# A fitted model's guesses (not calculations)

When vanadium replacing gallium in GaTaO4 in Pnc2 is calculated with an ML model of the study of a defect (r2SCAN, against HSE06's band edges) (remark: further charges may be stable), the defect's formation energy in mid-gap, under the growth that favours it is -0.1 eV.
We ran ML-r2SCAN with HSE06 band edges on Sm vacancy in Sm2O2(O2) in C2/m (in the growth that favours it most) (remark: further charges may be stable) and found that its formation energy with Fermi level in mid gap is 1.0 eV.